Rough figures, taken from calculations and perturbed at random

[approximate HSE06] monoclinic HfO2 [No. 14], Zr-vacancy pair (Zr(Hf)–Vac(O)): binding energy (positive if they attract) (Zr_Hf(0) + v_O(+2) → Zr_Hf–v_O(+2)) = 0.14 eV
[approximate HSE06] low quartz (SiO2), P-vacancy pair (P(Si)–Vac(O)): binding energy (positive if they attract) (between neutral defects) = 1.43 eV